According to ML-DFT-HSE06, La3LiS7Zr (space group P42_12) has an estimated energy band gap of 2.38 eV.
According to ML-DFT-HSE06, Br9Ge3KLa3NbZn3 (space group Cmm2) has an estimated energy band gap of 0.56 eV.
According to ML-DFT-HSE06, MnS14Sn2Y6Zn (space group P-1) has an estimated energy band gap of 1.88 eV.
At the ML-G0W0 with spin-orbit coupling level, Ag3BeF5 (space group I4/mcm) shows an estimated energy band gap of 3.64 eV.
At the ML-DFT-HSE06 level, Al5Ca4P5Sb5Sr6 (space group P-3c1) shows an estimated energy band gap of 0.00 eV.
At the ML-DFT-HSE06 level, C10H20I8S4 (space group P-1) shows an estimated energy band gap of 2.47 eV.
According to ML-DFT-HSE06, Se2SnTi (space group P-6m2) has an estimated energy band gap of 0.00 eV.
At the ML-GW (G0W0@r2SCAN) level, Ba2O10Ra2Ti3 (space group P-1) shows an estimated energy band gap of 4.08 eV.